Estimates for ideal, clean interfaces

* I4/mmm Ba2ZrO4(001) on Fddd Ag2SO4(001): ML-estimated r2SCAN+rVV10 work of separation per unit area 0.9 J/m^2
* cubic AlP(111)B on top of fluorite CaF2(111): ML-estimated r2SCAN+rVV10 work of separation per unit area 0.7 J/m^2
* trigonal TiTe2(0001) on top of tetragonal ZnF2(110): ML-estimated r2SCAN+rVV10 (remark: this method failed a lab check: work of separation) work of separation per unit area 0.3 J/m^2
* film of Co(0001) on Nb2C(0001) (anti-CdI2 structure): ML-estimated r2SCAN+rVV10 (remark: this method has passed no lab check, and failed one on pairs that react) interface separation energy 5.2 J/m^2
* Pb(001) on BN(110) (zinc blende structure): ML-estimated r2SCAN+rVV10 (remark: this method failed its lab check) interface separation energy 0.6 J/m^2
* Fm-3m K2S(111) on Fm-3m K2O(111): ML-estimated r2SCAN+rVV10 work of separation per unit area 0.3 J/m^2
* CsCl-type TbZn(110) on top of Mn5Si3-type Y5Si3(10-10): ML-estimated r2SCAN+rVV10 work of separation per unit area 2.4 J/m^2
* cubic LuRh2(111) on top of cubic MgSe2(100): ML-estimated r2SCAN+rVV10 (remark: this method failed a lab check: work of separation) work of separation per unit area 3 J/m^2
* film of CuPd(110) on TaN(10−10) (tungsten carbide structure): ML-estimated r2SCAN+rVV10 (remark: this method has passed no lab check, and failed one on pairs that react) interface separation energy 2.1 J/m^2
* hexagonal C(0001) on top of orthorhombic BaH2(001): ML-estimated r2SCAN+rVV10 (remark: this method failed a lab check: work of separation) work of separation per unit area 0.4 J/m^2
* hexagonal NiSb(0001) on top of cubic GaAs(111)A: ML-estimated r2SCAN+rVV10 (remark: this method failed a lab check: work of separation) work of separation per unit area 2.3 J/m^2
* hexagonal Nb3Te4(10-10) on top of monoclinic Ta6S(100): ML-estimated r2SCAN+rVV10 work of separation per unit area 1.9 J/m^2
* orthorhombic VB(111) on top of tetragonal Ir3Si(001): ML-estimated r2SCAN+rVV10 work of separation per unit area 5.7 J/m^2
* P63/mmc LiO(0001) on Imma Zn2SnO4(101) [spinel (111)]: ML-estimated r2SCAN+rVV10 work of separation per unit area 1.9 J/m^2
* rhombohedral RbNdO2(0001) on top of tetragonal SnO2(100): ML-estimated r2SCAN+rVV10 work of separation per unit area 0.7 J/m^2
* orthorhombic GeS(100) on top of cubic Cs2PbCl6(111): ML-estimated r2SCAN+rVV10 work of separation per unit area 0.3 J/m^2
* cubic HoTe(100) on top of FeB-type ZrGe(010): ML-estimated r2SCAN+rVV10 work of separation per unit area 1.5 J/m^2
* monoclinic CoGe(100) on top of orthorhombic Rb2PtS2(001): ML-estimated r2SCAN+rVV10 (remark: this method failed a lab check: work of separation) work of separation per unit area 0.6 J/m^2
* hexagonal YGa2(10-11) on top of cubic GaAs(110): ML-estimated r2SCAN+rVV10 (remark: this method failed a lab check: work of separation) work of separation per unit area 1.5 J/m^2
* hexagonal LaZn5(11-21) on top of cubic LuPd(100): ML-estimated r2SCAN+rVV10 work of separation per unit area 2.7 J/m^2
* Fm-3m Co(100) on P63mc CdS(11-20): ML-estimated r2SCAN+rVV10 (remark: this method failed a lab check: work of separation) work of separation per unit area 2.1 J/m^2
* rhombohedral Ni3S2(10-11) on top of β-YSF(10-10): ML-estimated r2SCAN+rVV10 (remark: this method failed a lab check: work of separation) work of separation per unit area 0.5 J/m^2
* Fd-3m ScNi2(110) on Pm-3m TiRe(100): ML-estimated r2SCAN+rVV10 work of separation per unit area 5 J/m^2
* orthorhombic BaH2(100) on top of trigonal La2O2S(01-11): ML-estimated r2SCAN+rVV10 work of separation per unit area 1 J/m^2
* cubic V3Sb(100) on top of cubic Y2Ti2O7(100): ML-estimated r2SCAN+rVV10 (remark: this method failed a lab check: work of separation) work of separation per unit area 2 J/m^2
* hexagonal Be(0001) on top of cubic ZnSe(111)B: ML-estimated r2SCAN+rVV10 (remark: this method failed a lab check: work of separation) work of separation per unit area 0.7 J/m^2
* Fm-3m La(111) on Pnma ThS2(001): ML-estimated r2SCAN+rVV10 (remark: this method failed a lab check: work of separation) work of separation per unit area 1.8 J/m^2
* Fm-3m Th(110) on P21/m Ta2Se3(10-1): ML-estimated r2SCAN+rVV10 work of separation per unit area 1.8 J/m^2
* orthorhombic Sr2Nb2O7(010) on top of cubic ZnSe(110): ML-estimated r2SCAN+rVV10 work of separation per unit area 0.8 J/m^2
* P63/mmc NiAs(10-10) on Fm-3m Cs2ZrCl6(100): ML-estimated r2SCAN+rVV10 (remark: this method failed a lab check: work of separation) work of separation per unit area 0.2 J/m^2
* rock-salt PaN(111) on top of cubic PtAl(111): ML-estimated r2SCAN+rVV10 work of separation per unit area 4.4 J/m^2
* tetragonal Ba3In2O6(001) on top of tetragonal GeO2(100): ML-estimated r2SCAN+rVV10 work of separation per unit area 0.4 J/m^2